Surrogate-model predictions

According to surrogate r2SCAN+rVV10, Imm2 Cu2SnTe3 (010) on a Fm-3m GeTe (100) substrate (remark: this method failed a lab check: work of separation) has an interface separation energy of 0.45 J m⁻².
According to surrogate r2SCAN+rVV10, I-4 Zr3Te(110) on P63/mmc Co(0001) has an interface separation energy of 4.1 J m⁻².